ML estimates for known or invented materials

[ML-HSE] monoclinic K₂UI₂Cl₄ (C2/m): predicted band gap = 3.04 eV
[ML-r²SCAN+rVV10] CuPd (110) bonded to rock salt-structured MgO (001) (remark: this method failed a lab check): reversible work per unit area to separate the interface into two free surfaces = 1.00 J/m^2